Learned estimates of DFT results for real and hypothetical materials (not simulated directly):

When β-Al0.25In0.5Ga1.25O3/β-In0.25Ga1.75O3 on β-Ga2O3(−201) is calculated with an ML model of a dielectric-dependent hybrid + spin-orbit coupling (remark: this method failed a lab check), the CBO (β-In0.25Ga1.75O3 relative to β-Al0.25In0.5Ga1.25O3) is 0.0 eV.